Wherever a method is named below, the value is a machine-learned estimate of what it would give, not a calculation or measurement. Some random noise has been added.

Note on the nearest-neighbour configuration of one Zr atom in place of a host Ga atom and a single C interstitial in zinc-blende GaAs: binding energy (drop in energy from two distant neutral defects to one neutral pair) with ML-predicted HSE06 is 2.52 eV.
Turning to a complex of a single B interstitial and a single Au atom replacing Al at nearest-neighbour separation in α-Al2O3, the ML-predicted HSE06 binding energy (energy released when two neutral defects form a neutral pair) amounts to 7.5 eV.
Question: For one O atom in an interstitial position paired with O at a site normally held by As at nearest-neighbour distance in BAs (F-43m), what is the neutral-pair binding energy in ML-predicted HSE06? Answer: 3.5 eV.
For a defect pair in fluorite CaF2 with one S atom in place of a host F atom next to an interstitial S atom, ML-predicted HSE06 gives the defect-pair binding energy (all species neutral, positive for attraction) as 2.2 eV.
The entry for the Pd_i defect with Se at a site normally held by O as its nearest neighbour in TiO2 (P42/mnm) records the ML-predicted HSE06 neutral-pair binding energy (positive when the pair is more stable than its separate neutral parts) as about 0.7 eV.
Entry for bixbyite Y2O3 with the Be-on-Y substitution sitting right next to Te substituting for O: ML-predicted HSE06 neutral-state binding energy = about 2.65 eV.
The predicted neutral-state binding energy for Ag at a site normally held by Si immediately neighbouring one H atom in an interstitial position in α-quartz SiO2, using ML-predicted HSE06, is about 5.10 eV.
For the nearest-neighbour configuration of one Li atom in an interstitial position and a single Ba atom replacing Si in α-quartz SiO2, ML-predicted HSE06 gives the binding energy (cost of moving the two defects far apart, all species neutral) as 7.04 eV.
The table lists the ML-predicted HSE06 complex binding energy (sum of the two neutral formation energies minus that of the neutral pair) for one H atom in an interstitial position and a single Ag interstitial in adjacent positions in the ZnTe lattice as 1.0 eV.
[ML-predicted HSE06] The defect binding energy (pair and separate parts all uncharged, positive means bound) for the first-neighbour pair formed by the Be_Te substitutional defect and the Na-on-Te substitution in monolayer MoTe2 is 0.8 eV.
Evaluating the pair binding strength (energy by which the neutral pair lies below its separate neutral constituents) for a defect pair in TiO2 (P42/mnm) with Cl substituting for O next to the Zr interstitial with ML-predicted HSE06 gives -0.89 eV.
For the nearest-neighbour pair of Cu on the W sublattice and an interstitial O atom in WS2 (P63/mmc), the binding energy (energy released when two neutral defects form a neutral pair) at the ML-predicted HSE06 level of theory is about 0.95 eV.
The short answer is that the ML-predicted HSE06 defect-pair binding energy for the Fe-on-Hf substitution immediately neighbouring a single Hf vacancy in HfZrO4 (Pc) (remark: all defects neutral) is 0.58 eV.
Estimated binding energy for the first-neighbour pair formed by interstitial Na and a vacant Si site in ZrSiO4 (I41/amd) (remark: all defects neutral) (ML-predicted HSE06): 7.0 eV.
With exchange and correlation described by ML-predicted HSE06, the binding energy (energy released when two neutral defects form a neutral pair) for an interstitial Pt atom as a nearest neighbour of an extra O atom between lattice sites in InGaZnO4 is about 2.35 eV.
